These calculated values have been blurred a little, so none is exact.

We consider Pmc21 AlInN2(100) [wurtzite (11-20)] on I41/a BaWO4(001), for which the approximate r2SCAN+rVV10 with HSE06 band edges valence-band offset (film minus the substrate) is 1.98 eV.
Evaluating the energy at the Ge site in bulk Si0.5Ge0.5 relative to the main interface site for indium substituted for germanium or silicon at the interface of Si0.5Ge0.5 grown on Si(111) (1.95×10¹⁴ per cm²) (remark: the alloy is an ordered stand-in) with approximate r2SCAN gives about 0.0 eV.
The entry for the magnesium–nitrogen complex (Mg_Hf–N_O) in monoclinic HfO2 records the approximate HSE06 complex binding energy for Mg_Hf[2-] + N_O[2+] -> (Mg_Hf-N_O)[0] (positive means attraction) as 1.81 eV.
For Li migration by the interstitial mechanism in InGaAs2 (P-4m2, ordered zinc-blende, charge +1), the approximate HSE06 migration barrier in the (0 0 1) plane is 0.68 eV.
Entry for F on S's site next to Re on Mo's site in 2H-MoS2 (P63/mmc): approximate r2SCAN acceptor level (0/1-) above Ev = 1.4 eV.
Applied to the Ge/Si0.25Ge0.75(001) heterojunction with Na incorporated interstitially at the interface (1.59×10¹⁴ per cm²) (remark: the alloy is an ordered stand-in), approximate HSE06 gives the impurity segregation energy (interface minus bulk Si0.25Ge0.75) as about -0.05 eV.
When the Sr3SiO (100) (Pnma)/BaTiO3 (010) (Amm2) heterojunction is treated with approximate r2SCAN+rVV10 with HSE06 band edges, the conduction-band offset (film minus the substrate) is 0.4 eV.
